Estimated by a model fitted to DFT

With ML-predicted HSE06 hybrid DFT, we obtain for the Ta-F pair (TaSi–FC) in 4H-silicon carbide a binding energy (positive if they attract) (F_C(0) + Ta_Si(0) → F_C–Ta_Si(0)) of 2.45 eV.
Calculations on the vacancy-Al pair (VSc–AlSc) in bixbyite scandium oxide with surrogate HSE06 hybrid DFT yield a binding energy (positive if they attract) (Al_Sc(0) + v_Sc(+1) → Al_Sc–v_Sc(+1)) of 0.76 eV.
Calculations on the K-Sn pair (K<sub>i</sub>–Sn<sub>Si</sub>) in low quartz (silica) with ML-predicted HSE06 hybrid DFT yield a binding energy (positive if they attract) (Sn_Si(0) + K_i(+1) → Sn_Si–K_i(+1)) of 0.22 eV.
With ML-HSE06 hybrid DFT, we obtain for the Mo-Lu pair (MoGa–LuGa) in gallium nitride (remark: shallow levels aren't counted) a transition level above valence band (+3/+2) of 0.8 eV.
Calculations on vacancy-assisted diffusion of substitutional Cd on Ga sites in gallium antimonide (2+ charge state) with surrogate r2SCAN meta-GGA yield a migration barrier of 1.43 eV.
With surrogate HSE06 hybrid DFT, we obtain for the Hf-Ga pair (HfZn–GaZn) in zinc selenide a binding energy (positive if they attract) (Ga_Zn(+1) + Hf_Zn(0) → Ga_Zn–Hf_Zn(+1)) of 0.33 eV.
With estimated HSE06 hybrid DFT, we obtain for the Ga-Cd pair (GaSn–CdSn) in tetragonal rutile tin dioxide a binding energy (positive if they attract) (Cd_Sn(0) + Ga_Sn(-1) → Cd_Sn–Ga_Sn(-1)) of 0.69 eV.
With estimated HSE06 hybrid DFT, we obtain for the Se-Hf pair (SeO–HfGa) in beta-gallium oxide (remark: shallow levels aren't counted) a transition level below conduction band (+5/+3) of 3.73 eV.
Calculations on the Si-Cu pair (Si<sub>i</sub>–Cu<sub>i</sub>) in silicon with estimated HSE06 hybrid DFT yield a binding energy (positive if they attract) (Cu_i(0) + Si_i(-1) → Cu_i–Si_i(-1)) of 1.59 eV.
With ML-estimated r2SCAN meta-GGA, we obtain for vacancy-assisted diffusion of substitutional Mn on Ti sites in hcp titanium [P6<sub>3</sub>/mmc, No. 194] a migration barrier of 0.69 eV.
With ML-predicted HSE06 hybrid DFT, we obtain for the N-N pair (N<sub>i</sub>–N<sub>i</sub>) in monoclinic hafnium oxide [P2<sub>1</sub>/c, No. 14] a binding energy (positive if they attract) (Fermi level at mid-gap) of 1.32 eV.
With surrogate HSE06 hybrid DFT, we obtain for the I-Ca pair (IO–CaIn) in c-indium oxide a binding energy (positive if they attract) (Ca_In(0) + I_O(+3) → Ca_In–I_O(+3)) of 1.56 eV.
With ML-predicted HSE06 hybrid DFT, we obtain for the Te-N pair (TeO–NO) in IGZO [P2/m, No. 10] (compositionally ordered alloy) (remark: shallow levels aren't counted) a transition level above valence band (0/-1) of 2.13 eV.
Calculations on the Cd-As pair (CdCa–AsCa) in α-calcium fluoride with ML-predicted HSE06 hybrid DFT (remark: shallow levels aren't counted) yield a transition level below conduction band (-3/-5) of 0.51 eV.
With ML-predicted HSE06 hybrid DFT, we obtain for the Se-K pair (SeO–KGe) in α-quartz germanium dioxide (remark: shallow levels aren't counted) a transition level above valence band (+2/+1) of 1.59 eV.
Calculations on the C-Be pair (C<sub>i</sub>–Be<sub>Mg</sub>) in magnesium oxide with ML-predicted HSE06 hybrid DFT (remark: shallow levels aren't counted) yield a transition level below conduction band (+1/0) of 3.07 eV.
With ML-estimated HSE06 hybrid DFT, we obtain for the Li-S pair (Li<sub>i</sub>–S<sub>As</sub>) in gallium arsenide (remark: shallow levels aren't counted) a transition level below conduction band (+2/0) of 0.21 eV.
Calculations on interstitial Se diffusion in aluminum nitride (neutral charge state) with ML-estimated r2SCAN meta-GGA yield a migration barrier of 1.3 eV.
Calculations on vacancy-assisted diffusion of substitutional Mn on Zn sites in zinc telluride (3- charge state) with surrogate r2SCAN meta-GGA yield a migration barrier of 1.26 eV.
With ML-r2SCAN meta-GGA, we obtain for Cr migration by the interstitial mechanism in LaAlO3 [R-3c] (rhombohedral, charge 0) a migration barrier of 1.5 eV.
With ML-HSE06 hybrid DFT, we obtain for the N-Ag pair (N<sub>i</sub>–Ag<sub>Ga</sub>) in gallium phosphide a binding energy (positive if they attract) (Ag_Ga(-1) + N_i(0) → Ag_Ga–N_i(-1)) of 0.91 eV.
With estimated r2SCAN meta-GGA, we obtain for Pd migration by the interstitial mechanism in ZrSiO4 [I41/amd] (zircon-type, charge 0) a migration barrier of 0.16 eV.
Calculations on F on O's site next to interstitial N in tetragonal SrTiO3 [I4/mcm] with ML-predicted HSE06 hybrid DFT yield a binding energy (positive if they attract) (between neutral defects) of 1.3 eV.
With ML-HSE06 hybrid DFT, we obtain for the Mg-Hf pair (MgB–HfB) in h-boron nitride [P6<sub>3</sub>/mmc, No. 194] a binding energy (positive if they attract) (Hf_B(+1) + Mg_B(0) → Hf_B–Mg_B(+1)) of 1.13 eV.